MnGaGeO₅ (Pnnm) by ML-HSE06, on the structure from r²SCAN+U => high-frequency dielectric constant 3.47
SrBON (P2₁/c) by ML-r2SCAN => high-frequency dielectric constant 3.47
ordered Cs₀.₂₅K₀.₅Li₀.₂₅Ge (Pnma) by ML-HSE06 => high-frequency dielectric constant 6.83
palladium(II) chloride (R3̄m) by ML-r²SCAN+U+rVV10 and HSE06 => high-frequency dielectric constant 4.49
LiIr(SO₄)₂ (C2/m) by ML-HSE06 => high-frequency dielectric constant 3.01
V₂Ti₂O₉ (vanadium titanium oxide) (Fdd2) by ML-HSE06 => high-frequency dielectric constant 4.68
SrTi₄O₈ (strontium titanium oxide) (P1̄) by ML-r²SCAN+U and HSE06 => high-frequency dielectric constant 4.20
Na₄PdH₆ (sodium palladium hydride) (R3̄c) by ML-HSE06 => high-frequency dielectric constant 3.52
barium hexafluorostannate (R3̄) by ML-HSE06 => high-frequency dielectric constant 2.26
ordered CuIn₀.₅Al₀.₅TeS (P1) by ML-r2SCAN => high-frequency dielectric constant 8.7
Sr₂La₂Zn₈O₁₃ (strontium lanthanum zinc oxide) (Cm) by ML-r2SCAN => high-frequency dielectric constant ε∞ (r2SCAN) 4.08
CsSiCl₅ (C2/c) by ML-HSE06 => high-frequency dielectric constant 2.54
Ti2GeO6 (P-1) by ML-HSE06 => high-frequency dielectric constant 3.96
Cd4Ga3BTe10 (P3m1) by ML-r2SCAN => high-frequency dielectric constant 8.8
NaMgMn₂O₄ (sodium magnesium manganese oxide) (P1̄) by ML-HSE06 => high-frequency dielectric constant 4.16
YIn2GaRhN5 (P-1) by ML-r2SCAN => high-frequency dielectric constant ε∞ (r2SCAN) 9.0